{"formula": "non-crystalline GeAsS (atomic ratio Ge:As:S = 42:23:35)", "xc": "ML-r2SCAN+D3", "remark": "a learned potential made the glass", "estimated bandgap energy with band tails omitted [eV]": 1.41}
{"formula": "Hf1 Pd9 Zr2", "sg": "I4/mmm", "xc": "ML-r²SCAN", "ΔEf [eV/atom]": -0.85}
{"formula": "Pt2 Ru5 Sb2 Sn6", "sg": "P3̄m1", "xc": "ML-r²SCAN", "compression modulus [GPa]": 145}
{"formula": "interface of InP with In₀.₈₁₂₅Al₀.₁₈₇₅As₀.₃₁₂₅Sb₀.₆₈₇₅, pseudomorphic on GaSb(001)", "xc": "ML-HSE06 with spin–orbit coupling", "remark": "this method failed a lab check", "conduction band discontinuity ΔEc (positive if higher in In₀.₈₁₂₅Al₀.₁₈₇₅As₀.₃₁₂₅Sb₀.₆₈₇₅) [eV]": 0.18}
{"formula": "C3 P2 V8", "sg": "C2/m", "xc": "ML-r²SCAN", "ΔEf [eV/atom]": -0.71}
{"formula": "As1 Ga3 Ge2 Mo3", "sg": "C2", "case": "(011) facet", "xc": "ML-r2SCAN+rVV10", "electron work function [eV]": 4.54}
{"formula": "a-Al₀.₉Si₀.₁O₁.₃₃N₀.₁₅ gate dielectric on ML MoS₂", "xc": "ML-r2SCAN with hybrid band edges", "remark": "a learned potential made the glass; this method failed a lab check", "conduction band offset (CBO, Al₀.₉Si₀.₁O₁.₃₃N₀.₁₅ relative to MoS₂) [eV]": 2.16}
{"formula": "Cr2NiMnO6", "sg": "R-3", "case": "(10-14) surface", "xc": "ML-r²SCAN", "ionization energy [eV]": 5.75}
{"formula": "Fm-3m Au(100) on P63/mmc MoTe2(0001)", "xc": "ML-r2SCAN+rVV10", "remark": "this method failed a lab check", "work of separation [J/m2]": 0.88}
{"formula": "Am1 Nb1 O6 Ra2", "sg": "P3̄m1", "xc": "ML-r²SCAN", "remark": "without LO-TO splitting", "highest Γ-point phonon frequency [1/cm]": 740}
{"formula": "non-crystalline Zr₂₆.₄Al₅.₈Te₂.₁O₆₅.₇", "xc": "ML-r2SCAN+rVV10", "remark": "a learned potential made the glass", "dens. [g cm⁻³]": 5.21}
{"formula": "CuAu(101) in contact with N-terminated MoN(112̄0)", "xc": "ML-r2SCAN+rVV10", "remark": "this method failed a lab check", "work of separation [J/m2]": 1.29}
{"formula": "Ce3 In11 Pt1", "sg": "P4/mmm", "xc": "ML-r²SCAN", "Drude plasma energy ħΩ_p [eV]": 3.28}
{"formula": "Cd2ZnS3", "sg": "Cmc21", "xc": "ML-r²SCAN", "compression modulus [GPa]": 66}
{"formula": "Br5 Fr1 K4", "sg": "Immm", "xc": "ML-r2SCAN+rVV10", "conduction-band effective mass [mₑ]": 0.38}
{"formula": "hexagonal Mg₃BN₃", "case": "Si_B, under the most favorable growth conditions for the defect", "xc": "ML-r2SCAN with HSE06 band edges", "remark": "further charges may be stable", "defect formation enthalpy with the Fermi energy at midgap [eV]": 3.35}